trigonal rubidium perchlorate [P-3m1, trigonal] by ML-r²SCAN+rVV10 => ΔHf -0.75 eV atom⁻¹
cubic magnesium metaborate [Fd-3m, cubic], neutral magnesium vacancy, under magnesium-rich conditions by ML-r²SCAN => E_f 9.53 eV
hexagonal Ta6NbVRu2O [P-6m2, hexagonal] by ML-r²SCAN => plasma energy ħω_p 3.30 eV
Ta5Si4 [Pnma], (301) surface by ML-r²SCAN => surface formation energy 2.09 J/m^2
rhombohedral NaH3F4 [R-3c, rhombohedral] by ML-HSE => high-frequency relative permittivity 1.86
(110) tetragonal magnesium aluminum oxide surface [P4_122, tetragonal] by ML-r²SCAN => ionization potential (IP) 6.31 eV
Cs4CdSbAs [R3m] by ML-HSE => high-frequency relative permittivity 5.15
SrPO3F [P21/c], at 300 K by ML-r²SCAN+rVV10 => κL (isotopically pure) 1.80 W/mK
amorphous TiAlGeOx (Ti:Al:Ge = 47:31:22) by ML-r²SCAN (remark: a learned potential made the glass) => predicted band gap including tail states 3.04 eV
Na3Sb2AsO9 [P21], (012) surface by ML-r²SCAN => ionization potential (IP) 6.00 eV
trigonal Li2YCuP2 [P3m1, trigonal] by ML-r²SCAN+rVV10 => static relative permittivity 21.4
(010) orthorhombic Ca2CoPdO5 surface [Cmc2_1, orthorhombic], from the bulk band edges by ML-r²SCAN+U => ionization potential (IP) 5.79 eV
monoclinic La4SnAsTe2 [P2/m, monoclinic] by ML-r²SCAN+rVV10 => ΔHf -1.67 eV atom⁻¹
Ce2ThO6 [Immm], (110) surface by ML-r²SCAN => ionization potential (IP) 6.26 eV
monoclinic LaLuZr2Au12 [P2/c, monoclinic] by ML-r²SCAN => ΔHf -0.61 eV atom⁻¹
amorphous Si-Sc-O-N (cation ratio Si:Sc = 95:5, N/(N+O) = 0.28) by ML-r²SCAN (remark: a learned potential made the glass) => formation energy -2.33 eV atom⁻¹